Surrogate-model predictions

Compound  Method  Density [g/cm³]
amorphous silicon magnesium tantalum titanium oxide (Si0.66Mg0.14Ta0.11Ti0.09O1.915)  an ML model of a learned potential  2.96
amorphous aluminum strontium oxide (Al0.75Sr0.25O1.375)  an ML model of a learned potential  3.32